# Output of a DFT surrogate

[ML-r2SCAN+rVV10] (NH4)2CaF4 (P21/c): mean electron mass = 0.6 m_e
[ML-r2SCAN+U] CuTiCaO4 (Imma): hole mass = 2.4 m_e